Values estimated by a neural network for real and hypothetical materials (not simulated directly):

[ML-r2SCAN+rVV10 with HSE06 band edges] tetragonal CuGaS₂(101) grown on trigonal SnSe₂(0001): valence offset (film less substrate) = 0.39 eV
[ML-hybrid DFT (HSE06)] O₃₈PdV₄Zr₁₄ [P321]: predicted band gap = 2.59 eV
[ML-DFT (r2SCAN)] CsNbS₅ [P2₁/c]: static dielectric constant = 8.7
[ML-r2SCAN+rVV10 with HSE06 band edges] tetragonal Hf₅Te₄(110)/t-ZrO₂(001) contact (remark: this method failed a lab check): electron barrier = 0.78 eV